Surrogate-model predictions

At the surrogate HSE06 hybrid DFT level, vanadium migration by the interstitial mechanism in GeO2 (P42/mnm) (rutile, charge +3) shows a migration barrier of 0.99 eV.
At the ML-estimated r2SCAN level, the S_Se–V_Se complex carrying total charge +2 in ZnSe (F-43m) (zinc-blende) shows a diffusion barrier of 1.57 eV.
At the ML-HSE06 level, interstitial Si in the +2 charge state in θ-Al2O3 shows a long-range migration barrier of 0.87 eV.
At the estimated r2SCAN level, Cu_Ru with a neighbouring V_Ru in hcp Ru shows an activation energy for migration of 2.07 eV.
According to ML-predicted HSE06, the +2 state of the interstitial Ta atom in zinc-blende GaP has a migration barrier of 1.88 eV.
At the surrogate r2SCAN level, Ba(i)(+2) in zinc-blende GaSb shows a hopping barrier for long-range diffusion of 1.3 eV.
According to ML-r2SCAN, vacancy-assisted Nb on Ga sites (with V_Ga) with charge -1 in GaN (P63mc) (wurtzite) has a migration barrier of 2.57 eV.
At the ML-estimated r2SCAN level, Cu in interstitial configuration carrying total charge 0 in rock-salt MgO shows an energy barrier for diffusion (excluding formation) of 0.3 eV.
According to ML-r2SCAN, Nb interstitial [0] in Ge (diamond-cubic) has a migration enthalpy of 1.55 eV.
At the ML-predicted r2SCAN level, vacancy-mediated niobium diffusion in Rh (Fm-3m) (fcc, on Rh's site, paired with a vacancy of Rh) shows a migration barrier of 1.8 eV.
At the ML-r2SCAN level, Br migration by the interstitial mechanism in Si (Fd-3m) (diamond-cubic, charge -1) shows a diffusion barrier of 1.08 eV.
At the ML-r2SCAN level, Au on interstitial sites [+3] in hexagonal La2O3 shows a migration enthalpy of 1.4 eV.
At the ML-predicted HSE06 level, Zr-site Mn with an adjacent Zr vacancy in charge state -1 in ZrO2 (P21/c) (monoclinic) shows a rate-limiting migration barrier of 2.9 eV.
According to ML-predicted r2SCAN, Ca_C + V_C complex in the +2 charge state in SiC (P63mc) (4H) has a migration energy of 4.84 eV.
According to surrogate r2SCAN, migration of interstitial Fe in TiO2 (P42/mnm) (rutile, charge +3) has a kinetic barrier to long-range diffusion of 1.3 eV.
At the surrogate r2SCAN level, P on interstitial sites in the +1 charge state in zinc-blende ZnTe shows a rate-limiting migration barrier of 0.6 eV.